Properties predicted by machine learning for possibly hypothetical materials (not first-principles results):

[ML-r2SCAN] Co2 Sn2 Sr1 (space group P4/nmm), neutral cobalt vacancy (V(Co)), μ_Co at the Co-rich limit: defect formation enthalpy ΔH_f = 0.12 eV
[ML-r2SCAN] Ba8MgSr3Ta4O24 (space group Pm-3m), neutral O vacancy, O-rich: defect formation enthalpy ΔH_f = -0.33 eV
[ML-r2SCAN] TiO(TeO3) (space group Pnma), neutral O vacancy, O-rich: defect formation enthalpy ΔH_f = 2.96 eV
[ML-r2SCAN] B2 Cs1 Ir2 (space group P4/mmm), neutral iridium vacancy (V(Ir)), μ_Ir at the Ir-rich limit: defect formation enthalpy ΔH_f = 2.75 eV